Estimates, from a fitted model

Properties of NaGaSn
ML-estimated electrical resistivity: 733 μΩ·cm